Estimated by a model fitted to DFT

formula; functional; work of separation [J/m²]
strontium carbonate (001) [Pnma] on cuprous oxide (110) [Pn-3m]; estimated r2SCAN+rVV10; 1.25
YbIn(110) [Pm-3m] on Pt2Si3(0001) [P63/mmc]; estimated r2SCAN+rVV10; 2.66